Machine-learning estimates, not calculations

crystal  method  remark  work of interfacial separation [J/m²]
PdGe (111) on a WS2 (0001) substrate  estimated r²SCAN+rVV10  this method failed a lab check: work of separation  0.73
Hf2S (10-10) on a FeCo (110) substrate  estimated r²SCAN+rVV10  -  3.24
Bi (01-12) on an Ag3Sn (001) substrate  estimated r²SCAN+rVV10  -  0.95
I4/mmm TiAl3(112) on P63/mmc Lu(10-10)  estimated r²SCAN+rVV10  -  2.78
MgGeN2 (010) on a SrCO3 (100) substrate  estimated r²SCAN+rVV10  -  0.84
TaS2 (0001) on a CuBS2 (110) substrate  estimated r²SCAN+rVV10  this method failed a lab check: work of separation  0.31
P4/mmm PdHg(110) on P4/mmm CoPt(101)  estimated r²SCAN+rVV10  -  2.56
Lu (0001) on a CaZn2As2 (0001) substrate  estimated r²SCAN+rVV10  this method failed a lab check: work of separation  2.3
Pm-3m Ni3Ge(110) on Pm-3m KHgF3(110)  estimated r²SCAN+rVV10  this method failed a lab check: work of separation  2.29
ThRh3 (100) on a Ba5Sb4 (100) substrate  estimated r²SCAN+rVV10  this method failed a lab check: work of separation  2.85
rhombohedral Ga2O3 (01-12) on a ZnSnF6 (01-12) substrate  estimated r²SCAN+rVV10  -  0.99
LiH (100) on a tetragonal GeO2 (100) substrate  estimated r²SCAN+rVV10  -  0.84
Ru7B3 (0001) on an YGa2 (0001) substrate  estimated r²SCAN+rVV10  -  3.86
SrS2 (112) on a PtAs2 (100) substrate  estimated r²SCAN+rVV10  -  0.87
tetragonal YSi2 (101) on a LiRhO2 (10-14) substrate  estimated r²SCAN+rVV10  this method failed a lab check: work of separation  2.77
ScAl3 (110) on a RbYS2 (10-14) substrate  estimated r²SCAN+rVV10  this method failed a lab check: work of separation  0.84
RuB2 (100) on a hexagonal YSi2 (11-20) substrate  estimated r²SCAN+rVV10  -  2.4
Sr2ZnN2 (001) on a ZnAl2Se4 (001) substrate  estimated r²SCAN+rVV10  -  1.57
MgTe2 (100) on a SiO2 (110) [I-42d] substrate  estimated r²SCAN+rVV10  -  1.33
Pm-3m YMg(100) on C2/m Pt3Si(10-1)  estimated r²SCAN+rVV10  -  4.12
Rb2PbCl6 (111) on a CaCd2Sb2 (0001) substrate  estimated r²SCAN+rVV10  -  0.69
TbHg (111) on a GaS (0001) substrate  estimated r²SCAN+rVV10  this method failed a lab check: work of separation  1.35
InTe (111) on a PbTi3O7 (001) substrate  estimated r²SCAN+rVV10  this method failed a lab check: work of separation  0.58
SrPd2 (100) on a KCuO2 (010) substrate  estimated r²SCAN+rVV10  this method failed a lab check: work of separation  1.34